Machine-learning estimates for possibly hypothetical materials (not simulated directly):

ML-r²SCAN predicts that Pd dissolved in Ir at 400 K has a ΔG_seg at grain boundaries of -0.36 eV.